Formula, Space group, System, Functional, Remark, Result
LaAlO3, R-3c, Mg on La's site, ML-HSE06, further charges may be stable, (−/0) CTL above the VBM 0.4 eV
Si0.9Sc0.1O1.95/1L MoS2 insulator-semiconductor interface, -, -, ML-r²SCAN with hybrid band edges, a learned potential made the glass; this method failed a lab check, CBO (Si0.9Sc0.1O1.95 minus MoS2) 3.1 eV
Hf, P63/mmc, dilute Ni solute, ML-r2SCAN, -, solution enthalpy referenced to the pure solute element 0.7 eV
PbSnO3/AgTaO3 on SrTiO3(001), -, -, an ML model of a dielectric-dependent hybrid + SOC, this method failed a lab check, valence band offset E_v(PbSnO3) − E_v(AgTaO3) 0.0 eV